AuSn on H-terminated diamond(001) / ML-r2SCAN with HSE06 band edges (remark: this method failed a lab check) / Φ_Bn 4.91 eV
HfOs on an AlP (001) substrate / ML-r2SCAN with HSE06 band edges (remark: this method failed a lab check) / Φ_Bn 0.51 eV
half-Heusler DyPtSb, carbon substituting for antimony (C_Sb) / ML-HSE (remark: further charges may be stable; 4f levels left out) / charge-state transition level (0/-1) referenced to the VBM 0.01 eV
V7Bi (Pm-3) / ML-r²SCAN / predicted band-gap energy 0.00 eV